Rough figures, taken from calculations and perturbed at random

HfO2 (Pca21), Al at a Hf site next to substitutional Al on the Hf sublattice / approximate HSE06 / Fermi-level-dependent binding energy at the conduction band's bottom 0.17 eV
beta-Si3N4, complex of carbon replacing a nitrogen atom and germanium in place of one silicon atom / approximate HSE06 (remark: some electrons of C_N–Ge_Si(-3) may be the host's own) / fixed-charge binding energy (q = -3) -0.85 eV
4H-SiC, nearest-neighbour pair of substitutional F on the C site and a vacancy on the Si sublattice / approximate HSE06 (remark: v_Si can rearrange into a lower defect) / pair binding energy (F_C(+1) + v_Si(-2) → F_C–v_Si(-1)) 4.56 eV
diamond cubic Si, S_Si-Se_Si complex / approximate HSE06 / binding energy of the pair in charge state 0 2.48 eV
HfZrO4 (Pc), first-neighbour pair formed by Sr on the Hf sublattice and Ta on the Hf sublattice, an ordered alloy / approximate HSE06 / pair binding energy at total charge -3 -0.37 eV
wurtzite GaN, one B atom in place of a host Ga atom adjacent to a single Sn atom replacing Ga / approximate HSE06 / stabilization energy of the pair in B_Ga(0) + Sn_Ga(+1) → B_Ga–Sn_Ga(+1) -0.08 eV
bixbyite In2O3, C on O's site next to Mg on In's site / approximate HSE06 (remark: C_O–Mg_In(+3) has rearranged away from the named sites; the host may rearrange around C_O(+4)) / binding energy (positive if they attract) (C_O(+4) + Mg_In(-1) → C_O–Mg_In(+3)) 2.45 eV